formula & functional & remark & hole barrier from the first layer into the second [eV] \\
\hline
Ge/ZnSe$_{0.75}$S$_{0.25}$ interface, pseudomorphic on GaP$_{0.75}$Sb$_{0.25}$(001) & ML-HSE06 with spin–orbit coupling & this method failed a lab check & 1.63 \\